crystal & space group & system & theory & result \\
\hline
Pd6CaTa2 & P-6 & (11-21) surface & ML-RPBE & adsorption energy of O by RPBE -1.61 eV \\
trigonal Hf$_{3}$Nb$_{3}$Si$_{2}$C$_{2}$ & P-3 & (10-11) surface & ML-r²SCAN & adsorption energy of H by r2SCAN -1.21 eV \\
Mg2FeO3 & P-1 & (011) surface & an ML model of the study of adsorption in HSE06 (starting from r²SCAN's structures) & adsorption energy of CO by HSE06 -0.60 eV \\
trigonal LaZn$_{2}$Ge$_{2}$ & P-3m1 & (01-11) surface & ML-RPBE & adsorption energy of H by RPBE -0.07 eV \\
hexagonal MoAu$_{2}$ & P6$_{2}$22 & (10-11) surface & an ML model of the study of adsorption in HSE06+D4 (starting from r²SCAN's structures) & adsorption energy of H by HSE06+D4 -0.60 eV \\
monoclinic Y$_{8}$NiPd$_{2}$ & C2/m & (310) surface & ML-RPBE & adsorption energy of Cl by RPBE -3.06 eV \\
monoclinic ZnCr$_{3}$Sb$_{3}$Pd$_{12}$W$_{4}$ & Cm & (100) surface & ML-r²SCAN & adsorption energy of N by r2SCAN 0.09 eV \\
triclinic CdBiTe & P1 & (100) surface & an ML model of the study of adsorption in HSE06+D4 (starting from r²SCAN's structures) & adsorption energy of NH3 by HSE06+D4 -0.63 eV \\